Learned estimates of DFT results:

ML-r2SCAN run on monoclinic Ca4AuInO (space group Cm) finished: resistivity times mean free path = 34 ×10⁻¹⁶ Ω m²
ML-r2SCAN run on hexagonal NiMn4ZnC2 (space group P6/mmm) finished: resistivity times mean free path = 22 ×10⁻¹⁶ Ω m²
ML-r2SCAN run on hexagonal SmZnNi (space group P6_3/mmc) finished: resistivity times mean free path = 12 ×10⁻¹⁶ Ω m²
ML-r2SCAN run on monoclinic Sc4GeAs2O (space group P2/m) finished: resistivity times mean free path = 56 ×10⁻¹⁶ Ω m²
ML-r2SCAN run on orthorhombic Mg6Al9Cu4Au6 (space group Cmm2) finished: resistivity times mean free path = 15 ×10⁻¹⁶ Ω m²
ML-r2SCAN run on Ba2Ni3ZnAl4 (space group P-4m2) finished: resistivity times mean free path = 14 ×10⁻¹⁶ Ω m²
ML-r2SCAN run on hexagonal Y3Ag3CuAuIn (space group P-6) finished: resistivity times mean free path = 16 ×10⁻¹⁶ Ω m²
ML-r2SCAN run on monoclinic Ac5Rh2O12 (space group C2/m) finished: resistivity times mean free path = 166 ×10⁻¹⁶ Ω m²
ML-r2SCAN run on orthorhombic Sc3TiIr2 (space group Pmc2_1) finished: resistivity times mean free path = 24 ×10⁻¹⁶ Ω m²
ML-r2SCAN run on VNiRuPt (space group Pm) finished: resistivity times mean free path = 13 ×10⁻¹⁶ Ω m²
ML-r2SCAN run on trigonal Sr2Nb4InSi3 (space group P-3m1) finished: resistivity times mean free path = 26 ×10⁻¹⁶ Ω m²
ML-r2SCAN run on HfPd6Ag (space group P4/mmm) finished: resistivity times mean free path = 12 ×10⁻¹⁶ Ω m²
ML-r2SCAN run on LaLi5 (space group R32) finished: resistivity times mean free path = 37 ×10⁻¹⁶ Ω m²
ML-r2SCAN run on monoclinic V24Si3AgGePd3 (space group P2/m) finished: resistivity times mean free path = 20 ×10⁻¹⁶ Ω m²
ML-r2SCAN run on orthorhombic Zr3NiPt2 (space group Cmcm) finished: resistivity times mean free path = 18 ×10⁻¹⁶ Ω m²
ML-r2SCAN run on YZnGa4 (space group Cmcm) finished: resistivity times mean free path = 15 ×10⁻¹⁶ Ω m²
ML-r2SCAN run on Zr4PdAg (space group Cmmm) finished: resistivity times mean free path = 17 ×10⁻¹⁶ Ω m²
ML-r2SCAN run on tetragonal La4Al7Ag2Pb7 (space group P4mm) finished: resistivity times mean free path = 29 ×10⁻¹⁶ Ω m²
ML-r2SCAN run on hexagonal Zr5C3 (space group P6_3/mcm) finished: resistivity times mean free path = 26 ×10⁻¹⁶ Ω m²
ML-r2SCAN run on tetragonal Mn3Pd12Al (space group P4/mmm) finished: resistivity times mean free path = 11 ×10⁻¹⁶ Ω m²
ML-r2SCAN run on La2CoNi2 (space group Immm) finished: resistivity times mean free path = 21 ×10⁻¹⁶ Ω m²
ML-r2SCAN run on tetragonal Sn9Sc2Al (space group P4mm) finished: resistivity times mean free path = 15 ×10⁻¹⁶ Ω m²
ML-r2SCAN run on Co5Pt2Ga (space group Amm2) finished: resistivity times mean free path = 12 ×10⁻¹⁶ Ω m²
ML-r2SCAN run on tetragonal Pd2MgZr (space group P4/mmm) finished: resistivity times mean free path = 9 ×10⁻¹⁶ Ω m²